Estimates, from a fitted model

compound | ML-estimated band gap [electron volts]
BaCFKO₃ | 6.3
K0.7Cs0.3GdCdSe3 | 2.7
GeSe₃Sr | 2.0
ScFeS1.62O1.38 | 1.2
Ag₂KO₄Sb | 2.3
Cl₃La₄NSe₃ | 2.9
SnH₅CI₂.₁₃Br₀.₈₇N₂ | 1.8
Ba₅Fe₄S₁₀ | 0.79
LiAlS₂ (lithium aluminum disulfide) (Fm3̄m) | 4.7
MgZn₂S₁.₈Te₁.₂ (Cmc2₁) | 3.0
Lu₀.₃₁Tm₀.₆₉VO₄ | 3.6
Ca₃Co₂Ge₃O₁₂ | 2.9
BeGeSb₂ | 0.70
Rb2ZnSe2 | 3.4
SiTlTe3 | 0.9
Fe₂I₃KMn₂O₁₆ | 1.8
AsBa₃N | 1.1
Ag₂.₉Ba₆Sn₄.₁S₁₆ | 1.9
Cd0.7Mn0.3Te | 1.9
Na₄.₁₃Eu₁.₈₇GaAs₄ | 0.9
CsPd₂Se₃ | 1.2
O₇Te₂Tm₂ | 3.6
In0.87Ga0.13N | 1.2
SnCl₄ (tin(IV) chloride) | 4.6
Sn₀.₆₃Ag₀.₃₇Se (Fm3̄m) | 0.53
Ba₀.₁Sr₀.₉Ni₂P₂O₈ | 4.5
Zn0.74Cd0.26Te | 2.0
MnSe₆Ti₂ | 0.28
BiO₈SmTa₂ | 3.5
As₂Os₀.₉Ru₀.₁ | 0.8
TlSmO2 | 2.7
TeCl₂ (tellurium dichloride) | 2.3